Predictions of a model fitted to DFT for possibly hypothetical materials (not calculations)

- In4Cu4Sc3 in Immm, orthorhombic, (121) face: ML-RPBE H adsorption energy (RPBE) -0.5 eV
- Zn6V3U4P6O37 in P2_1/c, monoclinic: ML-r²SCAN+U predicted band gap 1.1 eV
- Pb4SrSe5 in Immm, orthorhombic, 300 K: ML-r2SCAN phonon thermal conductivity of the isotopically pure crystal 1.1 W/mK
- AlFeMn in I4mm, tetragonal: ML-r2SCAN ωp 4.9 eV
- Ga2S3 in Cmc2_1, orthorhombic, (221) face: ML-r²SCAN+rVV10 surface energy 0.5 J m-2
- GaBa2Se4 in P2_1/c, monoclinic: ML-r²SCAN+rVV10 shear modulus G 17 GPa
- Hf3Mg/ZrO2 stack: ML-r2SCAN (remark: a learned potential made the glass; this method failed a lab check) WF_eff 3.6 eV
- film of Ru(0001) on CrB-structured VB(101): ML-r²SCAN+rVV10 (remark: this method failed a lab check) ideal work of separation 5.0 J m-2
- a-Mn0.56Zn0.22Fe0.15B0.07: ML-r2SCAN (remark: a learned potential made the glass) mass density 6.5 g/cm³
- PdTlKBr4 in Pmmm, orthorhombic: ML-r²SCAN+rVV10 electron effective mass m* 0.8 m_e
- Cs2CP2O8 in P-3, trigonal: ML-r2SCAN hole effective mass 20 m_e
- Mo2Sr3Ba3S12 in P1, triclinic: ML-r2SCAN electron effective mass m* 2.4 m_e
- Rh2Ge/ZnTe(001): ML-r²SCAN with HSE06 band edges (remark: this method failed a lab check) Ec − EF at the interface 1.4 eV
- Sr2TaNbO8 in Cc: ML-r²SCANh high-frequency dielectric constant 3.8
- CdAsP in Pna21, Ba on Cd's site: ML-r²SCAN+rVV10 with HSE06 band edges (remark: further charges may be stable) (0/−1) level relative to the valence band maximum 1.8 eV
- amorphous Si53Y34La13 oxynitride with 32% N: ML-r²SCAN+rVV10 (remark: a learned potential made the glass) tensile modulus 110 GPa
- LaThIn6Pd6Rh8 in R3: ML-r2SCAN ωp 2.5 eV
- amorphous Si82Ti11Mg7 oxide: ML-r²SCAN with HSE06's shift (remark: a learned potential made the glass; this method failed a lab check) predicted Tauc gap 4.8 eV
- Th3P4-type Nd3Te4, (211) face: ML-r²SCAN+rVV10 E_vac − EF 3.4 eV
- N6H12O14P2Zn in P-1, triclinic: ML-HSE06 predicted band gap 4.7 eV
- Nb16CuBa7O48 in Pm, monoclinic: ML-r2SCAN total (electronic + ionic) dielectric constant 44
- Mg5ScTiSi2S12 in R-3m: ML-r2SCAN total (electronic + ionic) dielectric constant 10
- Ce2FeVO6 in P21/c: ML-r²SCAN+U electron effective mass m* 8 m_e
- melt-quenched amorphous Sb0.47S0.29Te0.2Al0.04: ML-r²SCAN+rVV10 (remark: a learned potential made the glass) mass density 5.0 g/cm³
- C4H5FeN9 in P2_1/c, monoclinic: ML-HSE06 predicted band gap 3.3 eV
- BaS in Pnma, orthorhombic, lithium substitutional on barium: ML-HSE06 (remark: further charges may be stable) (0/−1) level relative to the valence band maximum 0.4 eV
- Pt(111) on WO2(100) (tugarinovite structure): ML-r²SCAN+rVV10 (remark: this method failed a lab check) ideal work of separation 2.1 J m-2
- Y5Ac5Si2O19 in P2_1, monoclinic: ML-HSE06 predicted band gap 5.6 eV
- CsInSiO4 in R3, In on Cs's site, in the growth that favours it most: ML-r²SCAN with HSE06 band edges (remark: further charges may be stable) formation energy ΔEf with the Fermi level at the center of the bandgap 1.1 eV
- ZrEr2S5 in Pnma, orthorhombic: ML-r2SCAN average lattice thermal conductivity κL at 300 K without isotope scattering (Boltzmann transport equation, r2SCAN) 3.2 W/mK
- ZnCu6Ti in C2/m, monoclinic: ML-r²SCAN+rVV10 formation energy -0.1 eV/atom
- SnCuMg in Pnma, orthorhombic, (101) face: ML-RPBE H adsorption energy (RPBE) -0.1 eV